Estimates for ideal, clean interfaces

At the surrogate r2SCAN+rVV10 level, R-3m PtCoO2(0001) on Pm-3m ScAl3(111) shows a work of separation of 6.8 J/m2.

At the surrogate r2SCAN+rVV10 level, cubic calcium selenide (100) with an orthorhombic ruthenium diphosphide (101) overlayer shows a work of separation of 0.9 J/m2.

At the surrogate r2SCAN+rVV10 level, Pm-3m LuMg(110) on P63/mmc Ti3SiC2(10-12) shows a work of separation of 3.1 J/m2.

At the surrogate r2SCAN+rVV10 level, cubic Ba₃SnO(100) with a tetragonal Mn₂Au(001) overlayer shows a work of separation of 1.6 J/m2.

According to surrogate r2SCAN+rVV10, tetragonal pentamolybdenum trisilicide (100) with a rhombohedral LiPb(101̄1) overlayer has a work of separation of 2.4 J/m2.

According to surrogate r2SCAN+rVV10, P21/c Ca3WO6(010) on P-4m2 Si3Ge(112) [diamond structure (110)] has a work of separation of 1.9 J/m2.

According to surrogate r2SCAN+rVV10, orthorhombic chromium monoboride (111) with a cubic PaIr₃(100) overlayer has a work of separation of 4.8 J/m2.

At the surrogate r2SCAN+rVV10 level, iron(110) on a W5Si3-structured pentatungsten trisilicide (101) substrate (remark: this method has passed no lab check, and failed one on pairs that react) shows a work of separation of 4.6 J/m2.

At the surrogate r2SCAN+rVV10 level, cubic TiRu(111) with a cubic copper(111) overlayer shows a work of separation of 3.6 J/m2.

At the surrogate r2SCAN+rVV10 level, hexagonal yttrium diboride (101̄1) with a tetragonal Ta₂Ni(101) overlayer shows a work of separation of 4.1 J/m2.

According to surrogate r2SCAN+rVV10, cubic polonium(100) with a tetragonal NbPd₃(001) overlayer has a work of separation of 2 J/m2.

At the surrogate r2SCAN+rVV10 level, orthorhombic Ag₂BaSnS₄(001) with a titanium disilicide (001) (Cmcm) overlayer (remark: this method failed a lab check: work of separation) shows a work of separation of 1.2 J/m2.

At the surrogate r2SCAN+rVV10 level, tetragonal InGaAs₂(001) [zincblende (100)] with a cubic SrHg(100) overlayer (remark: this method failed a lab check: work of separation) shows a work of separation of 1.8 J/m2.

At the surrogate r2SCAN+rVV10 level, trigonal titanium diselenide (0001) with a tetragonal CoPt(001) overlayer shows a work of separation of 1.7 J/m2.

According to surrogate r2SCAN+rVV10, rhombohedral Y₆WO₁₂(101̄1) with a rhombohedral sodium nitrate (0001) overlayer has a work of separation of 0.7 J/m2.

At the surrogate r2SCAN+rVV10 level, monoclinic scandium tantalate (010) with an orthorhombic Ti₃B₄(001) overlayer (remark: this method failed a lab check: work of separation) shows a work of separation of 1.7 J/m2.

According to surrogate r2SCAN+rVV10, orthorhombic Ba₂ZnBi₂(010) with an orthorhombic dinickel silicide (001) overlayer (remark: this method failed a lab check: work of separation) has a work of separation of 1.3 J/m2.

At the surrogate r2SCAN+rVV10 level, tin selenide (100) (Pnma) with a tetragonal praseodymium oxyiodide (001) overlayer shows a work of separation of 0.2 J/m2.

At the surrogate r2SCAN+rVV10 level, hexagonal niobium nitride (101̄1) with a cubic ScPd₃(110) overlayer shows a work of separation of 3.7 J/m2.

According to surrogate r2SCAN+rVV10, Fd-3m SrPd2(111) on Fd-3m Si(110) (remark: this method failed a lab check: work of separation) has a work of separation of 2.3 J/m2.

According to surrogate r2SCAN+rVV10, trigonal barium magnesium niobate (112̄0) with a cubic LiTl(110) overlayer (remark: this method failed a lab check: work of separation) has a work of separation of 1 J/m2.

According to surrogate r2SCAN+rVV10, hexagonal boron nitride (0001) with a cubic LaPd₃(100) overlayer (remark: this method failed a lab check: work of separation) has a work of separation of 0.6 J/m2.

According to surrogate r2SCAN+rVV10, rhombohedral RbSmSe₂(101̄4) with a cubic cobalt monosilicide (110) overlayer (remark: this method failed a lab check: work of separation) has a work of separation of 0.8 J/m2.

At the surrogate r2SCAN+rVV10 level, orthorhombic strontium pyrotantalate (010) with a trigonal tantalum hemicarbide (011̄1) overlayer (remark: this method failed a lab check: work of separation) shows a work of separation of 1.3 J/m2.

At the surrogate r2SCAN+rVV10 level, I41md NbP(101) on P-3m1 NiTe2(0001) shows a work of separation of 1.3 J/m2.

According to surrogate r2SCAN+rVV10, I41md TaAs(001) on Cmcm Zr3AlN(021) has a work of separation of 4.3 J/m2.

According to surrogate r2SCAN+rVV10, P6/mmm ScB2(0001) on Pm-3m TiIr3(100) has a work of separation of 6.2 J/m2.

According to surrogate r2SCAN+rVV10, cubic titanium nitride (100) with an orthorhombic zirconium digermanide (010) overlayer has a work of separation of 1.7 J/m2.

At the surrogate r2SCAN+rVV10 level, orthorhombic chromium monoboride (010) with a cubic neodymium monosulfide (100) overlayer shows a work of separation of 2.8 J/m2.

According to surrogate r2SCAN+rVV10, tetragonal titanium trialuminide (112) with an orthorhombic zirconium disilicide (010) overlayer has a work of separation of 3.5 J/m2.

According to surrogate r2SCAN+rVV10, tungsten(110) on an Y-terminated aluminium diboride-structured yttrium diboride (112̄1) substrate (remark: this method has passed no lab check, and failed one on pairs that react) has a work of separation of 2.4 J/m2.

At the surrogate r2SCAN+rVV10 level, lanthanum(111) on a Si-terminated X1 oxyorthosilicate-structured lanthanum oxyorthosilicate (010) substrate (remark: this method failed a lab check: a work of adhesion's change between two substrates) shows a work of separation of 1.1 J/m2.